Estimates, from a fitted model

For each compound: ML-estimated band gap [eV]; ML-estimated temperature of fusion [K]; ML-estimated thermal conductivity λ [W m⁻¹ K⁻¹]; ML-estimated compression modulus [GPa]; ML-estimated Knoop hardness [GPa]
In3AgAs2Se2: 0.50, 1177, 1.85, 51, 2.1
Gd(SbS2)3: 1.24, 1059, 0.86, 40.2, 1.3
Sn0.13Sr0.87Se: 2.63, 1756, 1.36, 45.7, 2.1
KSnAuO3: 2.50, 1140, 2.01, 50, 3.2
Fe3Sb4W2P3O24: 2.12, 1139, 1.97, 68, 5.5
NaLaO0.5S1.5: 3.57, 1603, 2.08, 49.5, 2.4
CsYHgO3: 3.55, 1418, 1.54, 66, 3.3
Zn2S3O8: 5.06, 765, 1.91, 36.1, 3.4
Ag2SnTe3: 0.23, 830, 0.57, 36.0, 1.1
GaP0.81Sb0.19: 1.79, 1413, 15.5, 80, 7.9
Ca0.9Mg0.1TiO3 (Pm-3m): 3.34, 2159, 5.8, 174, 9
Cs2SnBr4F2: 3.25, 707, 0.52, 11.0, 0.74
MgZr2Se5: 1.30, 1595, 1.74, 59, 2.8
NaSbS3: 2.05, 699, 1.23, 22.0, 0.62
Tl2MnO4: 1.61, 1211, 1.68, 73, 3.4
Eu4Bi4Cl5: 1.07, 1093, 4.57, 32.0, 1.2